ML-r2SCAN+rVV10 gives Si2PrS3 in P21/m an elastic constant (C13) of 33 GPa.

ML-r²SCAN predicts that rhombohedral IrPtCu2 in R-3m has an elastic constant (C13) of 149 GPa.